A fitted model's guesses

ML-r2SCAN+rVV10 run on In(101) on Zr-ended SrZrO3(101) (orthorhombic perovskite structure) finished: separation between the metal and substrate slabs = 2.49 Å